Estimated by a model fitted to DFT

Q: What does surrogate HSE give for the Cr_i–Te_O complex in ZnO?
A: The pair binding energy ((Te_O–Cr_i)^{•••} formed from Te_O^{×} + Cr_i^{•••}, energy released on pairing) is 0.32 eV.

Q: What does ML-HSE give for the Zn_Ga–Si_N complex in GaN?
A: The pair binding energy ((Si_N–Zn_Ga)^{×} formed from Si_N^{•} + Zn_Ga′, energy released on pairing) is 1 eV.

Q: What does estimated HSE give for Cu on W's site next to In on W's site in 2H-WSe2 (P63/mmc)?
A: The pair binding energy (neutral pair from neutral constituents, energy released on pairing) is 0.72 eV.

Task: estimate the ML-estimated HSE result for the W_Hf–Ti_Hf complex in ordered Hf0.5Zr0.5O2 (Pc) (compositionally ordered alloy).
Answer: pair binding energy ((Ti_Hf–W_Hf)^{••••} formed from Ti_Hf^{••} + W_Hf^{••}, energy released on pairing) -0.16 eV